However they are worded, all statements below give machine-learned estimates of the named method's results, not calculations or measurements. Some random noise has been added.

Next is Ru at an interstitial site placed at the WB2-on-Si(111) interface (remark: an idealized interface), where ML-estimated r2SCAN puts the solute segregation energy (energy with the dopant at its preferred interface site less that with it in the semiconductor) at about -2.87 eV.
For reference, the ML-estimated r2SCAN+rVV10 relaxed work of separation (impurity left on the energetically preferred surface) for a film of In(101) on VC(001) (rock salt structure) with 14.0 atoms/nm² of F at the interface (remark: this method has passed no lab check, and failed one on pairs that react) is 1.06 J/m².
In this work, the pair binding energy for the Al_Cd substitutional defect with a single Br atom replacing Te as its nearest neighbour in zinc-blende CdTe (remark: all defects neutral) at the ML-estimated HSE06 level is about -0.46 eV.
The ML-estimated HSE06 prediction for the trap binding energy (last interstitial only, all species neutral, positive if trapped) of the defect in Si (Fd-3m) made by adding the S interstitial to the vacancy-centred In4V cluster is 3.7 eV.
Our ML-estimated HSE06 estimate of the binding energy for a pair of adjacent defects in SiGe, ordered as zinc blende (the real alloy is random) comprising a single Ni atom replacing Si and one Re atom in place of a host Ge atom (remark: all defects neutral) is 0.7 eV.
Based on ML-estimated HSE06, the defect-pair binding energy (all species neutral, positive for attraction) for one Au atom in place of a host Zn atom as a nearest neighbour of Ni at an interstitial site in ZnO (P63mc) is estimated at about 3.4 eV.
Property: pair binding energy (neutral charge states, negative if unbound); system: the first-neighbour pair formed by Al substituting for Ga and Sr on the Ga sublattice in Ga2O3; ML-estimated HSE06 value: about 0.7 eV.
Using ML-estimated r2SCAN, we find that the bulk-to-interface segregation energy for the P_Ge substitutional defect at the Pt2Ge/Ge(001) interface (remark: an idealized interface) is -1.3 eV.
If ML-estimated HSE06 is used for the O_Ge substitutional defect as a nearest neighbour of Zr on the Ge sublattice in SiGe, ordered as zinc blende (the real alloy is random) (remark: all defects neutral), the resulting defect-pair binding energy is 1.26 eV.
ML-estimated HSE06 puts the complex binding energy (sum of the two neutral formation energies minus that of the neutral pair) for vanadium substituting for Ge paired with Mg on the Ge sublattice at nearest-neighbour distance in germanium at about 1.8 eV.
For the segregation energy (energy change on moving the dopant from inside the semiconductor to its most stable interface site) for Zn substituting for Si in the interfacial region of CaGe/Si(110) (remark: an idealized interface), the ML-estimated r2SCAN value is -1.35 eV.
For reference, the ML-estimated r2SCAN interface segregation energy (lowest-energy interface site minus semiconductor bulk site) for the Mn_i defect at the Ge(110) face beneath a layer of Pt3Sn (remark: an idealized interface) is -3.6 eV.
The ML-estimated HSE06 number for the sequential binding energy (energy with which the preformed neutral cluster holds one further neutral interstitial) of one Ag atom in an interstitial position attached to a vacant site bordered by two Mg in substitutional positions in Ge (Fd-3m) is 2.53 eV.
As for the Bi(0001)/bixbyite-type In2O3(110) junction incorporating Cr at a coverage of 1.62 ML (remark: not checked against measurements), the relaxed work of separation with ML-estimated r2SCAN comes out at about 1.3 J/m2.
Method: ML-estimated HSE06; property: binding energy (cost of moving the two defects far apart, all species neutral); structure: a defect pair in SiGe, ordered as zinc blende (the real alloy is random) with a single Sr atom replacing Si next to Ag on the Si sublattice; value: 1.1 eV.
With ML-estimated r2SCAN, the minimum segregation energy (interface minus semiconductor interior, at the most favourable site) for the Zr_i defect where amorphous Y2O3 meets Si(001) (remark: an idealized interface; a learned potential made the glass) is -2.1 eV.
Within ML-estimated HSE06, the pair binding strength (energy by which the neutral pair lies below its separate neutral constituents) for a complex of a single Au interstitial and S occupying one Si site at nearest-neighbour separation in SiGe comes to 1.60 eV.
